Surrogate-model predictions

| formula | space group | case | method | remark | result |
|---|---|---|---|---|---|
| beta-Ga2O3 | C2/m | C on Ga's site next to C on Ga's site | estimated HSE06 | shallow levels aren't counted | transition level above valence band (+3/+2) 0.55 eV |
| monoclinic HfO2 | P21/c | nearest-neighbor pair of Mg at a Hf site and I substituting for O | ML-HSE06 | shallow levels aren't counted | E(+1/-1) − E_VBM 1.87 eV |
| 2H-WSe2 | - | Ti atom occupying a W site beside substitutional Sr on the W sublattice | ML-estimated HSE06 | shallow levels aren't counted | position of the -2/-3 level above the VBM 1.34 eV |
| zinc-blende GaAs | F-43m | Na_Ga-Y_Ga complex | estimated HSE06 | shallow levels aren't counted | ε(0/-1) − E_V 0.21 eV |
| bixbyite In2O3 | Ia-3 | complex of substitutional Br on the O sublattice and an extra, interstitial O atom | ML-predicted HSE06 | shallow levels aren't counted | transition level above valence band (+3/+2) 0.36 eV |
| baddeleyite (ZrO2) | - | La_Zr-Sn_Zr pair | estimated HSE06 | shallow levels aren't counted | thermodynamic charge transition level (0/-1) from the valence band 0.93 eV |
| HfZrO4 | Pc | interstitial Fe as a nearest neighbour of Mn occupying one Hf site, an ordered alloy | estimated HSE06 | shallow levels aren't counted | transition level above valence band (+4/+3) 0.61 eV |
| zinc-blende ZnSe | - | 1NN complex of Ta at a site normally held by Zn with the H_i defect | ML-predicted HSE06 | shallow levels aren't counted | position of the +2/0 level above the VBM 1.13 eV |
| ceria (CeO2) | Fm-3m | nearest-neighbor pair of lithium replacing a cerium atom and a F_O substitution | ML-estimated HSE06 | shallow levels aren't counted | 0/-2 level, VBM-referenced 1.37 eV |
| wurtzite AlN | - | first-neighbour pair formed by B at a site normally held by Al and an extra Co atom between lattice sites | surrogate HSE06 | shallow levels aren't counted | energy of the +2/+1 transition above the valence band top 1.86 eV |
| tetragonal SrTiO3 | I4/mcm | N_O-Re_Sr complex | ML-HSE06 | shallow levels aren't counted | transition level above valence band (+7/+6) 1.08 eV |
| wurtzite GaN | - | Ge on Ga's site next to Na on Ga's site | surrogate HSE06 | shallow levels aren't counted | thermodynamic 0/-1 level above the valence band 0.76 eV |
| alpha-quartz SiO2 | P3221 | Na_Si substitution paired with interstitial Na | surrogate HSE06 | shallow levels aren't counted | 0/-1 thermodynamic level (from VBM) 2.46 eV |
| 3C-SiC | - | first-neighbour pair formed by Bi substituting for C and Ag on the C sublattice | ML-HSE06 | shallow levels aren't counted | ε(0/-1) above the valence band maximum 1.64 eV |
| cubic diamond (C) | - | single P atom replacing C with the Ag-on-C substitution as its nearest neighbour | ML-HSE06 | shallow levels aren't counted | transition level above valence band (+1/0) 0.45 eV |
| rhombohedral LaAlO3 | R-3c | La on Al's site next to Ta on La's site | ML-HSE06 | shallow levels aren't counted | ε(0/-1) referenced to the valence band edge 4.91 eV |